Nb2Au4SnBi [P-3m1] by ML-DFT (r2SCAN) -> interband ε2 (0.75 eV) 36.6